ML estimates for possibly hypothetical materials (not simulated directly).

Task: estimate the ML-GGA-PBEsol result for Hf2ON2 in Pnma.
Answer: bulk elastic modulus 243 GPa

Task: estimate the ML-DD-r²SCANH with spin-orbit coupling result for ZnAg14TeO7 in #63.
Answer: estimated E_gap 1.23 eV